Rough figures, taken from calculations and perturbed at random

Crystal & Symmetry & Case & Functional & Remark & Complex binding energy with E_F at mid-gap [eV] \\
\hline
β-Si3N4 & P63/m & complex of B replacing a Si atom and Si on the N site & approximate HSE06 & B_Si–Si_N(0) can rearrange into a lower defect; B_Si–Si_N can rearrange into a lower defect & 1.91 \\